- yttrium magnesium molybdenum oxide Y2MgMoO6 (Pmmn): ML-r2SCAN+U and HSE06 high-frequency relative permittivity 4.4
- Cs2AuBr5 (I4mm): ML-r2SCAN and r2SCAN+rVV10 high-frequency relative permittivity 5.2
- calcium copper tungsten oxide Ca2CuWO6 (P-1): ML-r²SCAN high-frequency relative permittivity 5.0
- Be1 H20 Li4 Mg4 Zn3 (P21): ML-HSE06 high-frequency relative permittivity 3.6
- B1 Cs2 F6 Li1 (P-3m1): ML-HSE06 high-frequency relative permittivity 2.0
- SrNb2O6 (C2221): ML-r²SCAN optical dielectric constant calculated with r2SCAN 4.8
- O8 P3 Pd2 Y1 (P-3m1): ML-r²SCAN high-frequency relative permittivity 3.7
- BH27C17N6O9 (P21): ML-r²SCAN high-frequency relative permittivity 2.6